Estimated by a model fitted to DFT

At the estimated HSE06 level, a complex of a Cl_O substitution and Cl on the O site in zircon, ZrSiO4 shows a binding energy when E_F lies at mid-gap of 0.07 eV.
According to estimated HSE06, Mg substituting for Al with one Fe atom in an interstitial position as its nearest neighbour in rhombohedral perovskite LaAlO3 has a pair binding energy at total charge +2 of 0.88 eV.
At the ML-predicted HSE06 level, a Co interstitial paired with a Na atom at an interstitial site in fluorite CeO2 (remark: shallow levels aren't counted) shows a +2/+1 level, VBM-referenced of 3.11 eV.
At the surrogate HSE06 level, the nearest-neighbour configuration of substitutional Na on the W site and an extra H atom between lattice sites in 2H-WSe2 (P63/mmc) shows a binding energy (Fermi level at mid-gap) of 1.48 eV.